Neural-network predictions for real and hypothetical materials (not first-principles results):

Crystal  Symmetry  System  Method  Remark  Result
Ti3Ga/Si(110) metal-semiconductor junction, with Sc segregation  -  -  ML-r2SCAN meta-GGA  -  interface energy -0.29 J/m²
YGe3(010)/NiSi(111)  -  -  ML-r²SCAN+rVV10  this method failed a lab check  work of separation 3.03 J/m²
SrThMgTiO6  P-1, no. 2  -  ML-r2SCAN meta-GGA  -  static dielectric constant 34.8
ZnPd(PO4)2  P21/m, no. 11  -  ML-r²SCAN+U  without LO-TO splitting  highest zone-center phonon 1192 cm-1
non-crystalline Co28Si72 (1.892 g/cm3)  -  -  ML-r2SCAN meta-GGA  a learned potential made the glass  static dielectric constant 16.4
Mo3Pt on an a-ZrO2 substrate  -  -  ML-r2SCAN meta-GGA  a learned potential made the glass  unrelaxed work of separation 2.84 J/m²
amorphous SiO2/HfO2 stack with a layer of yttrium oxide  -  -  ML-r2SCAN meta-GGA  a learned potential made the glass; this method failed a lab check; the HfO2 is largely crystalline  threshold shift -0.389 V
SrPdO3  C2/m, no. 12  -  ML-r2SCAN meta-GGA  -  electron effective mass 2.28 m_e
HoN  Fm-3m, no. 225  (100) surface, from the bulk band edges  ML-r2SCAN meta-GGA  4f levels left out  ionization potential 3.44 eV
NaLi3Fe3SnI6Cl6  R3, no. 146  -  ML-r2SCAN meta-GGA  -  electronic permittivity 3.90
amorphous Al78Y12Ti10 oxynitride with 44% N  -  -  ML-r²SCAN+rVV10  a learned potential made the glass  density 3.53 g/cm³
Ca2ScRhO6  P21/c, no. 14  (100) surface  ML-r2SCAN meta-GGA  -  work function 5.16 eV
In0.625Ga0.375As0.6875P0.3125/MgSe heterojunction, (001) orientation, at the in-plane lattice constant of GaAs  -  -  ML-HSE06 + SOC  this method failed a lab check  electron barrier from the first layer into the second 0.75 eV
FeH25C17SO9  P-31m, no. 162  -  ML-HSE06 hybrid DFT  -  electronic permittivity 2.75
NbMnSi  Pnma, no. 62  (010) surface  an ML model of the study of adsorption in HSE06 (starting from r²SCAN's structures)  -  adsorption energy of N2 by HSE06 -1.66 eV
Sc7Ti5SiSn7  P-62m, no. 189  (21-30) surface  ML-r²SCAN+rVV10  -  work function 4.07 eV
KYGaTe3  R-3m, no. 166  -  ML-r²SCAN+rVV10  -  electron effective mass 0.40 m_e
Si(110) with a ZrSiO4(100) overlayer  -  -  ML-r²SCAN+rVV10 with HSE06 band edges  -  valence offset (film less substrate) -4.48 eV
BiSiLaO5  P-1, no. 2  -  ML-r²SCAN+rVV10  -  hole mass 2.60 m_e
Ba2Sb2Te5  P212121, no. 19  (010) surface  ML-r2SCAN meta-GGA  -  ionization potential 5.00 eV
non-crystalline Ge21Si19Te55S5  -  -  ML-r²SCAN+D3  a learned potential made the glass  formation energy 0.01 eV/atom
CaAlTaO5  C2, no. 5  -  ML-r²SCAN and r²SCAN+rVV10  -  static dielectric constant 20.2
ZnC4As2H4I2  C2/m  -  ML-r²SCAN+D4  -  bulk modulus 14.1 GPa
EuF3  P23  -  ML-r²SCAN, quasi-harmonic to first order  -  mean linear thermal expansion at 300 K by r2SCAN 15.1 10⁻⁶/K
ErNi6Rh24Pb  P4/mmm, no. 123  -  ML-r2SCAN meta-GGA  -  shear modulus 107 GPa
NaGe  I41/a  -  ML-r2SCAN meta-GGA  -  predicted band gap 0.68 eV
monolayer GeS on 1T-TaS2  -  -  ML-r²SCAN+rVV10  -  unrelaxed work of separation 0.33 J/m²
non-crystalline 42.8SnO2·19.5In2O3·31.4CaO·6.3Ga2O3  -  -  ML-r²SCAN+rVV10  a learned potential made the glass  formation energy -2.08 eV/atom
amorphous Y62Zr38 oxide  -  -  ML-r²SCAN+rVV10  a learned potential made the glass  density 5.28 g/cm³
Fe4BBi2  I4/mcm, no. 140  -  ML-DFT (PBEsol)  -  resistivity at 300 K 58 μΩ cm
LaCoAl  C2/m, no. 12  -  ML-r2SCAN meta-GGA  -  bulk modulus 63 GPa
Ir7Si4  R-3m, no. 166  -  ML-r2SCAN meta-GGA  -  plasma frequency 6.35 eV